{"compound": "Se48As22Ga20S10 glass", "method": "an ML model of a learned potential", "mass density ρm [g/cm^3]": 4.31}
{"compound": "brookite-type TiO2(001)–Cu(111) interface", "method": "ML-r2SCAN+rVV10", "remark": "this method failed a lab check", "W_sep [J/m2]": 0.97}